TaCuBa₂O₆ in Fm3̄m
functional: ML-r2SCAN+U
predicted band gap: 1.04 eV

melt-quenched amorphous Hf₀.₅₃Mg₀.₄₇OxNy (N/(N+O) = 0.34)
functional: ML-r2SCAN+rVV10
remark: a learned potential made the glass
Young's modulus: 145 GPa

Zr(101̄0)/monolayer BiOI junction
functional: ML-r2SCAN+rVV10 with HSE06 band edges
remark: this method failed a lab check
electron barrier: -0.68 eV

Ta(110)/monolayer BiOI junction
functional: ML-r2SCAN+rVV10 with HSE06 band edges
remark: this method failed a lab check
electron barrier: -0.63 eV

VN on CdS(0001)
functional: ML-r²SCAN
interface energy: 0.33 J/m²

Ti4NbC4 in C2/m
functional: ML-r²SCAN
energy of formation: -0.93 eV per atom

Ga₅BaTi in P4/mmm
functional: ML-r²SCAN
resistivity at 300 K: 35.5 μΩ cm

BiPb₃Te₂(110) slab in I4/mmm
functional: ML-r2SCAN+rVV10
surface energy: 0.35 J/m²

Sc4CrTe6Se2 in P-1
functional: ML-r2SCAN+rVV10
predicted band gap: 0.00 eV

CaS in Fm3̄m, Ca monovacancy
functional: ML-r2SCAN+rVV10 with HSE06 band edges
remark: further charges may be stable
transition level above valence band (0/-1): 0.69 eV

CrBa₃O₆ in Cmc2₁
functional: ML-r2SCAN+U
energy of formation: -2.58 eV per atom

Y₂MgSc₃Si₆Ru₅ in Immm
functional: ML-r²SCAN
plasma frequency: 2.47 eV